Estimates, from a fitted model

# ML-estimated Debye temperature [kelvin]; ML-estimated thermal conductivity κ [W m⁻¹ K⁻¹]; ML-estimated bulk modulus B [GPa]
ZnTe2 (Pa-3) | 211 1.63 49.7
Ba3ZrSiMo | 152 1.01 24.6
PrGaAg2 | 180 15.3 74
SrSb2 | 203 1.25 32.9
Ca3Ge3As2O12 | 396 1.91 76
LuRb3Si2O7 | 359 1.74 72
InO2 | 430 13.0 187
Sr2ZnFe2SiS8 | 289 1.32 48.5
AlTl | 131 52 45.3
SrFe2N2 | 410 6.1 109
SrAg2Sn2GeSe8 | 176 0.355 31.2
SrSnP3 | 287 1.63 48.6
LiOsN3 | 376 18.5 95
CdCuGa3 | 268 44.5 72
NdNiAsO | 278 3.27 101
Gd5Pb3C | 195 2.09 61
MnPt2B2C | 338 13.1 218
Li3K2Ca3 | 190 49.5 10.1
molybdenum dinitride | 745 56 333
Nb4NiSe8 | 263 2.27 78
FeLaSn5 | 230 9.3 69
V0.09Ta0.91 | 252 32.1 196
Sb3Si | 214 12.9 39.8
SiIr6W6 | 333 12.6 361